{"formula": "AgBiTeCl₂", "sg": "Cmcm, No. 63", "xc": "ML-r2SCAN", "elastic constant (C11) [GPa]": 59}